Values estimated by a neural network for materials that may not exist.

formula; space group; system; functional; remark; charge-state transition level (0/-1) referenced to the VBM [eV]
BaSrY2S5; Cmcm; Zn on Sr's site; ML-r2SCAN with HSE06 band edges; further charges may be stable; 2.5
LaAl₃As₄; P4̄3m; As_La; ML-HSE06; further charges may be stable; 1.3
C₁₅H₉NO₆; P1̄; C_H; ML-HSE06; further charges may be stable; 2.4
aluminium tantalate (AlTaO₄); C2/m; Zr_Ta; ML-r2SCAN with HSE06 band edges; further charges may be stable; 1.3
Cu2ZnSiS4; Pmn21; N on S's site; ML-HSE06; further charges may be stable; 0.6
SrBe₂N₂; I4/mcm; C_N; ML-HSE06; further charges may be stable; 1.8
ferroelectric orthorhombic hafnium dioxide; -; Nb_Hf; ML-PBE0; further charges may be stable; 4.4
SrSc2(SeO3)4; P-1; N on O's site; ML-HSE06; further charges may be stable; 2.0
SrLa2O4; Pnma; Sr on La's site; ML-DD-RSH-CAM; further charges may be stable; 1.5
LiCu₃Ge₂O₆; R3̄c; Nb_Cu; ML-HSE06; further charges may be stable; 2.3
phosphorus(V) oxide (P₂O₅); P2₁2₁2₁; Va_O; ML-DD-RSH-CAM; further charges may be stable; 7.8
BeZn₂P₂; P4₂/nmc; Va_Zn; ML-HSE06; further charges may be stable; 0.0
BaSr₄Au₂O₈; I4/mmm; Ba_Au; ML-r2SCAN with HSE06 band edges; further charges may be stable; 1.4
MgSnAsP; I2₁2₁2₁; vanadium on the Sn site; ML-r2SCAN+rVV10 with HSE06 band edges; further charges may be stable; 0.9
Hf₃SnO₈; P2; N_O; ML-r2SCAN with HSE06 band edges; further charges may be stable; 2.5
silver antimony disulfide (AgSbS₂); P2/c; N_Sb; ML-r2SCAN+rVV10 with HSE06 band edges; further charges may be stable; 0.7
ordered CdGe₀.₅Sn₀.₅P₂; I4̄; C_P; ML-r2SCAN with HSE06 band edges; further charges may be stable; 0.0
RbSi₃BP₄; P2₁/m; Pᵢ; ML-r2SCAN+rVV10 with HSE06 band edges; further charges may be stable; 1.0
zinc fluorotitanate (ZnTiF₆); R3̄; Va_Ti; ML-r2SCAN with HSE06 band edges; further charges may be stable; 2.8
ordered Ga₀.₅Al₀.₅P; R3m; Ge_Ga; ML-HSE06; further charges may be stable; 2.3
BaCaTe4; P4/nbm; F on Te's site; ML-r2SCAN+rVV10 with HSE06 band edges; further charges may be stable; 0.0
CaSnAsP; Pna2₁; As_Sn; ML-r2SCAN+rVV10 with HSE06 band edges; further charges may be stable; 1.0
ordered SrSiAs₁.₅P₀.₅; C2; Va_P; ML-r2SCAN with HSE06 band edges; further charges may be stable; 0.9
dibarium magnesium disilicate (Ba₂MgSi₂O₇); P4̄2₁m; Li_Mg; ML-HSE06; further charges may be stable; 1.0